Learned estimates of DFT results for known or invented materials (not first-principles results)

ML-r2SCAN, quasi-harmonic to first order run on Li6MgGaPd13 (space group P3m1) finished: r²SCAN orientation-averaged coefficient of linear thermal expansion at 300 K = 15.5 10⁻⁶/K